These calculated values have been blurred a little, so none is exact

{"formula": "monoclinic HfO2", "case": "Sr_Hf substitution next to a H_i interstitial", "xc": "approximate HSE06", "energy of the -1/-3 transition above the valence band top [eV]": 4.52}